Learned estimates of DFT results

When KAgF3 in Pnma is calculated with ML-PBEsol+U, the static ε_r is 8.5.
We ran ML-r²SCAN on trihafnium tetranitride in I-43d, no. 220 and found that its static ε_r is 39.5.
We ran ML-r2SCAN and r2SCAN+rVV10 on CaMgW2N4 in P-3m1 and found that its static ε_r is 16.1.
When Sr2CaH6 in Fm-3m is calculated with ML-r²SCAN, the static ε_r is 10.2.
We ran ML-r²SCAN on TlAgZn14S16 in Imm2 and found that its static ε_r is 9.6.
We ran ML-r2SCAN and r2SCAN+rVV10 on Na4ZnP2 in R-3m, no. 166 and found that its static ε_r is 8.6.
When MnCr2Se2S2 in F-43m, no. 216 is calculated with ML-r2SCAN and HSE06, the static ε_r is 10.5.
We ran ML-r2SCANh on diniobium pentoxide in C2/c, no. 15 and found that its static ε_r is 35.4.
We ran ML-r2SCAN and r2SCAN+rVV10 on rubidium bromide in Pm-3m, no. 221 and found that its static ε_r is 6.55.
We ran ML-r2SCAN and r2SCAN+rVV10 on Ag2HgGeTeS3 in Cm, no. 8 and found that its static ε_r is 15.1.
When phosphorus nitride imide in P2_12_12_1, no. 19 is calculated with ML-r2SCANh, the static ε_r is 6.24.
We ran ML-r²SCAN on Hf3PbO8 in I-42m, no. 121 and found that its static ε_r is 66.